Estimated by a model fitted to DFT

Fm-3m platinum(111) with a Pm-3m LuPd(100) overlayer by ML-estimated r²SCAN+rVV10 → work of separation (WoS) 5.37 J m⁻²
Immm RbO(011) with an I41/amd yttrium disilicide (103) overlayer by ML-estimated r²SCAN+rVV10 (remark: this method failed a lab check: work of separation) → work of separation (WoS) 0.37 J m⁻²
potassium(110) on B-terminated hafnium diboride (0001) (aluminium diboride type) by ML-estimated r²SCAN+rVV10 (remark: this method has passed no lab check, and failed one on pairs that react) → interfacial cleavage energy 1.91 J m⁻²
hafnium(0001) on tantalum disilicide (0001) (C40 type) by ML-estimated r²SCAN+rVV10 (remark: this method has passed no lab check, and failed one on pairs that react) → interfacial cleavage energy 4.51 J m⁻²
I-42d silica(101) with a C2/m Pt3Si(11-1) overlayer by ML-estimated r²SCAN+rVV10 (remark: this method failed a lab check: work of separation) → work of separation (WoS) 2.29 J m⁻²
Fm-3m titanium nitride (100) with a Pm-3m YbHg(111) overlayer by ML-estimated r²SCAN+rVV10 → work of separation (WoS) 1.45 J m⁻²
Fm-3m Pd(111) on R3m KNO3(11-20) by ML-estimated r²SCAN+rVV10 (remark: this method failed a lab check: work of separation) → work of separation (WoS) 0.57 J m⁻²
I222 Ag2BaSnS4(010) with a Pnma ZrPtGe(001) overlayer by ML-estimated r²SCAN+rVV10 (remark: this method failed a lab check: work of separation) → work of separation (WoS) 1.79 J m⁻²
Pm-3m LuPd(110) on Aea2 Si2CN4(100) by ML-estimated r²SCAN+rVV10 (remark: this method failed a lab check: work of separation) → work of separation (WoS) 2.06 J m⁻²
cerium(001) on TiO2-terminated barium titanate (001) (cubic perovskite type) by ML-estimated r²SCAN+rVV10 (remark: this method failed a lab check: a work of adhesion's change between two substrates) → interfacial cleavage energy 2.84 J m⁻²
I4/mcm dicobalt boride (101) with a Cmcm LaRh(010) overlayer by ML-estimated r²SCAN+rVV10 → work of separation (WoS) 3.08 J m⁻²
Fm-3m magnesium stannide (111) with a F-43m gallium antimonide (111)A overlayer by ML-estimated r²SCAN+rVV10 → work of separation (WoS) 0.94 J m⁻²
Fm-3m lanthanum antimonide (100) with a P63/mmc neodymium(0001) overlayer by ML-estimated r²SCAN+rVV10 → work of separation (WoS) 1.51 J m⁻²
I4/mmm Th2N2Te(101) with a Fm-3m copper(100) overlayer by ML-estimated r²SCAN+rVV10 (remark: this method failed a lab check: work of separation) → work of separation (WoS) 1.22 J m⁻²
I-42m copper zinc germanium sulfide (110) with a F-43m zinc sulfide (110) overlayer by ML-estimated r²SCAN+rVV10 → work of separation (WoS) 0.74 J m⁻²
Pnma iron monoboride (001) with a Fm-3m cobalt(110) overlayer by ML-estimated r²SCAN+rVV10 → work of separation (WoS) 4.22 J m⁻²